# Properties predicted by machine learning for materials that may not exist (not simulated directly)

We ran ML-r²SCAN shifted to the HSE06 gap on SrTi5O11 in Pnma and found that its c-axis refractive index at 589 nm is 2.28.